Approximate values from a learned model for real and hypothetical materials (not calculations):

Task: estimate the ML-DFT-r2SCAN result for 73ZnO·21.2SiO2·5.8B2O3 glass (remark: a learned potential made the glass).
Answer: static dielectric constant 9.5

Q: What does ML-DFT-r2SCAN give for SrAl11Zn6Ir2 (No. 12)?
A: The estimated band-gap energy is 0.00 eV.

Q: What does ML-r2SCAN with HSE06 band edges give for a N substitutional on O (N_O) in Ba4Nb2TeO12 (No. 160) (remark: further charges may be stable)?
A: The (-/0) CTL above the VBM is 1.61 eV.

Task: estimate the ML-r2SCAN+rVV10 result for 75SnO2·25ZrO2 glass (remark: a learned potential made the glass).
Answer: ρ 6.26 g cm⁻³

Q: What does ML-r2SCAN+rVV10 give for monolayer phosphorene on TiS2?
A: The unrelaxed work of separation W_sep is 0.31 J m-2.

Q: What does ML-DFT-r2SCAN give for the H impurity in HCP Co at T = 750 K?
A: The intergranular segregation free energy is -0.17 eV.

Task: estimate the ML-DFT-r2SCAN result for RbPa2Br8 (No. 123).
Answer: ΔH_f -1.78 eV atom⁻¹

Task: estimate the ML-HSE06 + SOC result for the gallium antimonide–Al0.0625Ga0.9375As0.75Sb0.25 heterointerface, pseudomorphic on AlAs0.4375Sb0.5625(001) (remark: this method failed a lab check).
Answer: electron barrier from GaSb into Al0.0625Ga0.9375As0.75Sb0.25 -0.57 eV

Task: estimate the ML-r2SCAN+rVV10 result for 34.2In2O3·36.2SnO2·29.5SiO2 glass (remark: a learned potential made the glass).
Answer: ρ 5.83 g cm⁻³

Task: estimate the ML-DFT-r2SCAN result for a neutral vacant O site (Va_O) in PdGeO4 (No. 13) (O-rich limit).
Answer: E_f 2.18 eV

Q: What does ML-r2SCAN+rVV10 give for BiHgO2Cl (No. 62) (remark: without LO-TO splitting)?
A: The ω_max(Γ) is 598 cm⁻¹.

Task: estimate the ML-DFT-r2SCAN result for Sr6P3N (No. 167).
Answer: estimated band-gap energy 1.09 eV

Q: What does ML-DFT-HSE06 give for a Cu substitutional on Zn (Cu_Zn) in Zn4P6N12S (No. 217) (remark: further charges may be stable)?
A: The (-/0) CTL above the VBM is 2.16 eV.

Task: estimate the ML-evGW0 result for ordered In0.75Ga0.25S (No. 11).
Answer: estimated band-gap energy 2.46 eV

Q: What does ML-DFT-r2SCAN give for the (10-11) CuTi5 surface (No. 189)?
A: The E_surf is 2.10 J m-2.

Q: What does ML-r2SCAN+rVV10 give for bilayer CuMo2Te2O6F6 (remark: this method failed a lab check)?
A: The work of adhesion (W_ad) is 0.523 J m-2.

Task: estimate the ML-DFT-r2SCAN result for the (118) HfIr5Si surface (No. 139).
Answer: E_vac − E_F 4.95 eV

Q: What does ML-DFT-r2SCAN give for La8InGa2 (No. 12)?
A: The intraband plasma frequency is 2.12 eV.

Task: estimate the ML-r2SCAN with HSE06 band edges result for ZrRu on AlGaN2(000-1) (remark: this method failed a lab check).
Answer: n-type Schottky barrier height 1.75 eV

Task: estimate the ML-DFT-r2SCAN result for ordered K0.5Rb0.5ZrAg3S4 (No. 7).
Answer: electronic contribution to the dielectric constant from r2SCAN 5.54

Task: estimate the ML-DFT-r2SCAN result for Mg3Sc4Zn4Bi3Pt4 (No. 6).
Answer: intraband plasma frequency 2.79 eV

Task: estimate the ML-r2SCAN on a learned potential's paths result for Al hopping between interstitial positions in CaAl2Si2 (No. 164) (path: the easiest).
Answer: migration barrier E_m 0.78 eV

Q: What does ML-r2SCAN+rVV10 with HSE06 band edges give for tetragonal RuIn3(101) on a cubic silicon(100) substrate?
A: The hole barrier from RuIn3 into Si is 0.18 eV.

Task: estimate the ML-r2SCAN+rVV10 result for RbHoTe2 (R-3m) (remark: without LO-TO splitting).
Answer: ω_max(Γ) 149 cm⁻¹